Estimates, from a fitted model

# ML-estimated band gap [electron volts]; ML-estimated volume per atom [Å³]; ML-estimated highest phonon frequency [cm⁻¹]; ML-estimated Debye temperature θ_D [kelvins]; ML-estimated formation enthalpy [eV per atom]
Rb$_{0.8}$Cs$_{1.2}$TeBr$_6$ (Fm$\bar{3}$m) 2.14 36 200 121 -1.2
Ta$_4$ZrBa$_2$IN$_9$ 1.61 15.4 867 355 -1.4
Ba$_{3.95}$Sn$_{0.05}$Ga$_4$GeSe$_{12}$ 2.27 29 316 203 -1.4
Er(CuO)3 2.17 12.8 629 290 -1.8
Ni$_2$In$_{12}$Na$_6$S$_{23}$ 1.87 22 338 258 -0.9
PdCaTeO$_6$ (P312) 2.08 12.8 665 407 -1.6
Pd$_{0.95}$Mn$_{0.05}$PbO$_2$ 1.31 15.0 621 225 -0.9
K2Ga3AgS6 2.75 24 414 242 -1.1
Ti$_2$MnO$_5$ (Cmcm) 2.12 11.6 752 581 -3.0
TlK$_3$Cl$_6$ (P2$_1$/c) 3.15 29 278 160 -1.7
Nd$_4$Ge$_3$Se$_{12}$ 1.52 26 281 225 -1.3
Ca2MoO6.9S0.1W 1.28 12.4 869 443 -2.7
Nd$_{0.06}$Sm$_{0.94}$CrO$_3$ 3.11 11.4 707 528 -3.2
AgTaTe$_2$O$_7$ 3.41 14.4 900 304 -1.6
Cu4P2Br3 1.98 21 366 201 -0.38
Na2Zn4CdSnSe8 2.00 25 270 214 -0.8
LaCu$_3$Te$_3$ 0.53 24 186 215 -0.71
SrTl$_4$Se$_3$ 1.07 30 144 134 -0.8
Co$_2$Y$_2$Te$_2$O$_3$ 1.21 17.3 541 253 -2.1
BiW$_2$NdO$_9$ 3.30 14.1 924 311 -2.4
Eu4IrO8 1.72 13.5 615 355 -2.9
Sr2EuV0.02Ta0.98O6 3.59 14.4 787 386 -3.4
ZnB1.99P0.01O6 4.79 11.3 1467 454 -1.7
HgCs$_4$P$_2$ 1.36 42 336 118 -0.51
Ge$_2$B$_2$Te$_4$Se 1.00 24 687 199 -0.11
BaCoTeF (P4/nmm) 0.97 23 295 212 -2.0
Gd1.01Y0.99Se3 1.50 26 221 235 -2.1
AgCdEuTe$_3$ 1.27 30 152 150 -0.9
LiClO3 8.09 12.7 997 352 -0.78
CuTeBaS$_4$ (Pnma) 1.80 25 393 219 -0.8
KCeO4 2.79 15.5 790 307 -2.4
In$_{0.96}$Ga$_{0.04}$N 0.99 15.2 602 392 -0.11